Crystal & Symmetry & Case & Method & Remark & Result \\
\hline
Cd2SeTe(001) contacted by Pt3Sn & - & - & ML-r2SCAN & - & interface energy 0.7 J/m² \\
trigonal ZnHgSeS & P3m1 & - & ML-r2SCAN & - & static dielectric constant κ 15 \\
BTaSiOx glass (B:Ta:Si = 61:34:5) & - & - & ML-r2SCAN with HSE06's shift & a learned potential made the glass; this method failed a lab check & estimated E_Tauc 5.1 eV \\
cubic SnCr4Se8 (100) surface & F-43m & - & ML-r2SCAN & - & surface formation energy 0.4 J/m² \\
Ag2CuSbS4 & I-42m & interstitial N & an ML model of the study of a defect (r2SCAN, against HSE06's band edges) & further charges may be stable & defect formation energy for a midgap Fermi level, minimized over the allowed atomic chemical potentials 3.5 eV \\
orthorhombic scandium orthotantalate & Pnc2 & W substituting for Ta (W_{Ta}) & ML-HSE06 & further charges may be stable & acceptor level (0/-) above Ev 4.4 eV \\
PbMgSi2O6 & C2/c & temperature: 300 & ML-r2SCAN & - & κL (avg., isotopically pure, 300 K, r2SCAN-BTE) 4 W/mK \\
a-Nd0.5Ge0.5O1.5N0.17/SiGe & - & - & ML-r2SCAN with hybrid band edges & a learned potential made the glass; this method failed a lab check; 4f levels left out & electron barrier height 1.6 eV \\
bcc molybdenum & - & Ge as a dilute alloying solute & ML-r2SCAN & - & solution energy E_sol (elemental solute reference) 0.0 eV \\
interface of SrxPb1−xHfO3 (x = 0.5) with BaxSr1−xGeO3 (x = 0.5) grown on AgTaO3(001) & - & - & an ML model of a dielectric-dependent hybrid + SOC & this method failed a lab check & band offset CBM(Ba0.5Sr0.5GeO3) − CBM(Sr0.5Pb0.5HfO3) -3.0 eV \\
AlSb(100) (F-43m)/YCuS2(100) (Pnma) stack & - & - & ML-r2SCAN+rVV10 with HSE06 band edges & - & band offset VBM(AlSb) − VBM(YCuS2) 1.5 eV \\
tetragonal TaGaF6 (100) surface & P4_2/mcm & - & ML-r2SCAN+rVV10 & - & ionization potential 7.9 eV \\